Estimated by a model fitted to DFT

estimated HSE06 gives a complex of boron at an aluminum site and a P_Al substitution in wurtzite AlN a binding energy for all-neutral constituents of 0.72 eV.
estimated HSE06 predicts that the Be_Si-Re_Hf complex in zircon-type HfSiO4 (remark: shallow levels aren't counted) has a transition level for -4/-5 relative to the VBM of 7.07 eV.
estimated r2SCAN predicts that vacancy-mediated Zr_Ga (V_Ga partner) in the -2 charge state in GaN (wurtzite) has a migration enthalpy of 2.37 eV.
estimated r2SCAN predicts that titanium migration by the interstitial mechanism in In2O3 (Ia-3) (bixbyite, charge +2) has a migration barrier of 1.67 eV.
surrogate HSE06 predicts that a Fe atom occupying a Si site next to a Fe_i interstitial in silicon (remark: shallow levels aren't counted) has a +1/0 level relative to the VBM of 0.8 eV.
estimated HSE06 gives the nearest-neighbour pair of one K atom in an interstitial position and Mo occupying one La site in A-La2O3 (remark: shallow levels aren't counted) a +3/+2 level relative to the VBM of 2.38 eV.
estimated HSE06 gives one C atom in an interstitial position with La substituting for Zr as its nearest neighbour in HfZrO4 (Pc) (an ordered alloy) a complex binding energy, La_Zr(-1) + C_i(+1) → La_Zr–C_i(0) of 0.53 eV.
ML-estimated HSE06 gives the nearest-neighbour configuration of an empty As lattice site and Y on the Ga sublattice in zinc-blende GaAs (F-43m) (remark: shallow levels aren't counted) a transition level for -1/-2 relative to the VBM of 1.33 eV.